{"compound": "Ni1 Si3 Tb1", "space_group": "I4mm", "method": "ML-r2SCAN meta-GGA", "ρλ product along the least favorable axis [×10⁻¹⁶ Ω m²]": 38.3}
{"compound": "Ca6NiSb2", "space_group": "P-62m", "method": "ML-r2SCAN+rVV10", "ρλ product along the least favorable axis [×10⁻¹⁶ Ω m²]": 183}
{"compound": "Au1 Ge6 Zn5", "space_group": "P2/m", "method": "ML-r2SCAN meta-GGA", "ρλ product along the least favorable axis [×10⁻¹⁶ Ω m²]": 37.7}
{"compound": "Ag3 S4 Si1", "space_group": "Pmn2₁", "method": "ML-r2SCAN meta-GGA", "ρλ product along the least favorable axis [×10⁻¹⁶ Ω m²]": 50.0}
{"compound": "Cr3 Si2 Zr1", "space_group": "P6₃/mmc", "method": "ML-r2SCAN meta-GGA", "ρλ product along the least favorable axis [×10⁻¹⁶ Ω m²]": 42.3}
{"compound": "Bi1 Ni5 Y12", "space_group": "P6₃/m", "method": "ML-r2SCAN meta-GGA", "ρλ product along the least favorable axis [×10⁻¹⁶ Ω m²]": 40.7}
{"compound": "Hf2InN", "space_group": "R3m", "method": "ML-r2SCAN meta-GGA", "ρλ product along the least favorable axis [×10⁻¹⁶ Ω m²]": 27.2}
{"compound": "Ga2 Pd1 Pt2 Rh1", "space_group": "P1", "method": "ML-r2SCAN meta-GGA", "ρλ product along the least favorable axis [×10⁻¹⁶ Ω m²]": 20.8}
{"compound": "Ca3 In16 La4 Mg1", "space_group": "Cmmm", "method": "ML-r2SCAN meta-GGA", "ρλ product along the least favorable axis [×10⁻¹⁶ Ω m²]": 31.8}
{"compound": "Bi1 Y5", "space_group": "Cmmm", "method": "ML-r2SCAN meta-GGA", "ρλ product along the least favorable axis [×10⁻¹⁶ Ω m²]": 31.5}
{"compound": "Ti3FeRh2Al3", "space_group": "P-62m", "method": "ML-r2SCAN meta-GGA", "ρλ product along the least favorable axis [×10⁻¹⁶ Ω m²]": 35.5}
{"compound": "Ru1 Zr3", "space_group": "I4/m", "method": "ML-r2SCAN meta-GGA", "ρλ product along the least favorable axis [×10⁻¹⁶ Ω m²]": 15.5}
{"compound": "Ca7 Hf3", "space_group": "Immm", "method": "ML-r2SCAN meta-GGA", "ρλ product along the least favorable axis [×10⁻¹⁶ Ω m²]": 72}
{"compound": "Pd1 Sb2", "space_group": "I4/mcm", "method": "ML-r2SCAN meta-GGA", "ρλ product along the least favorable axis [×10⁻¹⁶ Ω m²]": 17.2}
{"compound": "Ga2 In1 Ir3 La3", "space_group": "Pnma", "method": "ML-r2SCAN meta-GGA", "ρλ product along the least favorable axis [×10⁻¹⁶ Ω m²]": 36.9}
{"compound": "Se1 Ti1", "space_group": "P4/nmm", "method": "ML-r2SCAN meta-GGA", "ρλ product along the least favorable axis [×10⁻¹⁶ Ω m²]": 72}
{"compound": "Ge2Mo2Rh7", "space_group": "P-6m2", "method": "ML-r2SCAN meta-GGA", "ρλ product along the least favorable axis [×10⁻¹⁶ Ω m²]": 21.7}
{"compound": "Rh4In3Al", "space_group": "P4/mmm", "method": "ML-r2SCAN meta-GGA", "ρλ product along the least favorable axis [×10⁻¹⁶ Ω m²]": 18.1}
{"compound": "La45 Pt1 Sr5 Y3", "space_group": "P1̄", "method": "ML-r2SCAN meta-GGA", "ρλ product along the least favorable axis [×10⁻¹⁶ Ω m²]": 47.1}
{"compound": "Ir1 Ta2 Te6", "space_group": "C2/m", "method": "ML-r2SCAN+rVV10", "ρλ product along the least favorable axis [×10⁻¹⁶ Ω m²]": 103}
{"compound": "Cu2 Pt2 Zn7", "space_group": "Imm2", "method": "ML-r2SCAN meta-GGA", "ρλ product along the least favorable axis [×10⁻¹⁶ Ω m²]": 16.5}
{"compound": "Ba2Pt5Si", "space_group": "I4mm", "method": "ML-r2SCAN meta-GGA", "ρλ product along the least favorable axis [×10⁻¹⁶ Ω m²]": 74}
{"compound": "Ti4AlP2Sb", "space_group": "P-6m2", "method": "ML-r2SCAN meta-GGA", "ρλ product along the least favorable axis [×10⁻¹⁶ Ω m²]": 34.5}
{"compound": "Au2 Ba1 Sc3", "space_group": "C2/m", "method": "ML-r2SCAN meta-GGA", "ρλ product along the least favorable axis [×10⁻¹⁶ Ω m²]": 59}